Ba3RhSe5 (P2_1/m, No. 11), neutral missing Se atom, at the Se-rich extreme
functional: ML-DFT (r2SCAN)
defect formation energy: 1.08 eV

Rh2P deposited on AlGaN2(10-10)
functional: ML-r2SCAN with HSE06 band edges
remark: this method failed a lab check
electron injection barrier: 1.87 eV